Output of a DFT surrogate for materials that may not exist (not simulated directly).

According to an ML model of a learned potential, non-crystalline Ti–Sc–Si–Al–O (18.7 at.% Ti, 7.8 at.% Sc, 4.6 at.% Si, 4.2 at.% Al and 64.7 at.% O) has a density of 3.80 g/cm³.